At the ML-r²SCAN+rVV10 shifted to the HSE06 gap level, Sc2TeSe2 [No. 9] shows a birefringence at 589 nm of 0.43.

At the ML-r²SCAN+U+rVV10 shifted to the HSE06 gap level, KLi2HfCl6 [No. 2] shows a birefringence at 589 nm of 0.096.

At the ML-r²SCAN shifted to the HSE06 gap level, CaGa2Se4 [No. 70] shows a birefringence at 589 nm of 0.207.

At the ML-r²SCAN+U shifted to the HSE06 gap level, TlNiAsF6 [No. 143] shows a birefringence at 589 nm of 0.038.